Estimated by a model fitted to DFT

Crystal & Theory & Work of separation [J m-2] \\
\hline
Fm-3m Ag(110) on P63/mmc V2GaC(0001) & surrogate r2SCAN+rVV10 & 2.95 \\